| formula | space group | functional | refractive index extrapolated to infinite wavelength |
|---|---|---|---|
| CeTl2Br4F2 | P-1 | ML-r²SCAN+rVV10 shifted to the HSE06 gap | 2.08 |
| Ti3Bi2(PO4)6 | R3 | ML-r²SCAN shifted to the HSE06 gap | 1.86 |
| Fe3OF7 | Cc | ML-r²SCAN+U shifted to the HSE06 gap | 1.67 |
| U2H2IBr2Cl | P3m1 | ML-r²SCAN+rVV10 shifted to the HSE06 gap | 2.18 |
| MgMnSO6 | P312 | ML-r²SCAN+U shifted to the HSE06 gap | 2.08 |
| FrNa3Ca4Br12 | Im-3 | ML-r²SCAN+rVV10 shifted to the HSE06 gap | 1.73 |
| CsScP2O7 | P21/c | ML-r²SCAN shifted to the HSE06 gap | 1.62 |
| N7H14INaO6 | C2221 | ML-r²SCAN+rVV10 shifted to the HSE06 gap | 1.64 |
| KSr3SbO6 | R-3c | ML-r²SCAN shifted to the HSE06 gap | 1.81 |
| Na2Li2Ti3CrBr6Cl8 | P-1 | ML-r²SCAN+U+rVV10 shifted to the HSE06 gap | 1.87 |
| PaSe2Br2 | C2/m | ML-r²SCAN+rVV10 shifted to the HSE06 gap | 2.35 |
| K2Na3La4YPb6Se16 | Pnma | ML-r²SCAN+rVV10 shifted to the HSE06 gap | 2.87 |
| chalcopyrite CaGeN2 | - | ML-r²SCAN shifted to the HSE06 gap | 2.22 |
| BiTaOF6 | Aem2 | ML-r²SCAN shifted to the HSE06 gap | 1.69 |
| ordered LiBr0.5I0.5 | P3m1 | ML-r²SCAN shifted to the HSE06 gap | 1.73 |
| Rb2Te9Pb2WC2 | P3m1 | ML-r²SCAN+rVV10 shifted to the HSE06 gap | 3.28 |